ML-DFT (r2SCAN) gives AgHgO₄V in C2 a static dielectric constant of 12.

ML-r²SCAN, quasi-harmonic to first order predicts that AgS₂Sb in R3̄ has a mean linear thermal expansion at 300 K by r2SCAN of 18 10⁻⁶/K.

ML-DFT (r2SCAN) predicts that the V(Al)× defect in Al₂₁Hf₆Si₈Ti₉ in P2/c (aluminum chemical potential at its upper limit) has a formation energy of 1.2 eV.

an ML model of a dielectric-dependent hybrid with spin–orbit coupling gives YInO3/Sr0.5Pb0.5HfO3 on LaAl0.5Lu0.5O3(001) (remark: this method failed a lab check) a hole barrier from the first layer into the second of -0.5 eV.

ML-RPBE gives the (110) surface of BaIn2Bi2 in Cm a work function of 3.4 eV.

ML-DFT (r2SCAN) gives Ag₂Ge₂Pr in R3m a formation energy of -0.4 eV per atom.

ML-r²SCAN with HSE06 band edges gives RhSn on BeTe(001) (remark: this method failed a lab check) an electron barrier of 2.0 eV.

ML-r²SCAN+rVV10 predicts that I-42d CuAlSe2(110) on P-3m1 La2O3(0001) (remark: this method failed a lab check) has a work of separation of 1.2 J/m².

ML-DFT (r2SCAN) predicts that Al₉Ir₃Y₂ in C2/c has an estimated band gap of 0.0 eV.

ML-DFT (r2SCAN) predicts that BiRu on an Al₂O₃ substrate (remark: a learned potential made the glass; this method failed a lab check) has an effective work function of 4.2 eV.

ML-HSE06 with spin–orbit coupling gives the In₀.₆₂₅Al₀.₃₇₅As/InP interface, strained to In₀.₆₂₅Ga₀.₃₇₅As (001) (remark: this method failed a lab check) a hole barrier from the first layer into the second of 0.2 eV.

ML-hybrid DFT (HSE06) predicts that NaSb5O8 in P-1 has an estimated band gap of 3.6 eV.

ML-r²SCAN with HSE06's shift predicts that amorphous Zr68Ta20Ti12 oxide (remark: a learned potential made the glass; this method failed a lab check) has an estimated Tauc gap of 4.5 eV.

ML-r²SCAN+rVV10 gives amorphous B50Si47Y3 oxynitride with 38% N (remark: a learned potential made the glass) a density of 2.3 g/cm³.

ML-PBEsol with spin–orbit coupling gives Mg5GeSb in P4/mmm a resistivity at 300 K of 22 μΩ cm.

ML-DFT (r2SCAN) gives Ag₃Br₂F₆Sn in C2/m a bulk modulus of 36 GPa.